Approximate values: calculated results with some random noise added.

With exchange and correlation described by approximate HSE06+SOC, the CBO (AlSb − In0.1875Al0.8125Sb) for In0.1875Al0.8125Sb/AlSb on In0.1875Al0.8125Sb(001) is -0.29 eV.
For N on O's site next to N on O's site in InGaZnO4 (P2/m, an ordered alloy), the double donor level (+2/+1) above Ev expected from approximate PBE0 is 2.57 eV.
Estimated solute energy difference (germanium interior minus silicon interior) for Bi replacing Ge or Si at the interface between Ge and the Si(001) substrate (1.69×10¹⁴ cm⁻²) (approximate HSE06 hybrid DFT): 0.00 eV.
For crystalline Rh3Ti on amorphous Al2O3 with 4.5 O/nm² between them (remark: a learned potential made the glass), approximate r2SCAN meta-GGA gives the W_sep (unrelaxed) as 2.68 J/m^2.
The CBO (WTeSe − GeSe) obtained with approximate r2SCAN+rVV10 with HSE06 band edges for WTeSe/GeSe bilayer is -0.3 eV.
Based on approximate r2SCAN+rVV10 with HSE06 band edges, the VBO (Ga2AsP − La2GeI2) for a Ga2AsP(100) [P-4m2] [zincblende (110)]/La2GeI2(0001) [R-3m] heterostructure is estimated at about -0.10 eV.
Density functional theory with approximate HSE06 hybrid DFT puts the complex binding energy for neutral pair from neutral constituents (> 0 is attractive) for substitutional Al on the Ga site neighboring substitutional Li on the Ga site in β-gallium(III) oxide (C2/m, no. 12) at -0.1 eV.
